Estimates, from a fitted model

For each compound: ML-estimated static dielectric constant; ML-estimated Debye temperature Θ_D [K]; ML-estimated incompressibility [GPa]
CoLa2EuO6 = 23.0 376 148
ErTiNbO6 = 25.5 481 160
Ba0.4Ca0.6ZrO3 = 43.3 557 151
CdB3.6N0.4O7 = 7.4 560 112
CdAg2Sb4O12 = 12.0 390 147
Li3.12P0.96Nb0.04O4 = 5.9 646 64
Ga2EuNaSb3 = 19.5 182 33.1
Hf6Y3Si6N19 = 18.6 532 187
InHoO3 = 12.3 407 167
Ba1.65Sr0.35FeTaCe0.016O6.032 = 39.2 433 159
Cu0.2Ba1.8EuNbCe0.018O6.04 = 35.1 367 125
MgZr0.16Ti1.84O5 = 21.2 656 162
DyLa3O6 = 18.4 356 126
Y3Ti5Ba6P3O28 = 21.6 432 99
BiSn0.95Mn0.05NbO6 (Pnma) = 54 404 129
VEuS4 = 13.0 244 46.3
BaTiTa2S8 = 57 246 40.5
CaSi2Fe2O8 = 10.3 558 110
EuBr2 = 7.9 162 28.8
Ta2MnNi2O9 = 16.1 462 176
V2MgSiO8 = 7.6 549 92
CuYb2O4 = 17.0 364 141
Ti0.25Zr0.25Hf0.25Sn0.23Si0.02O2 = 26.3 483 180
Ba5LaTi2NbO13 = 46.0 369 103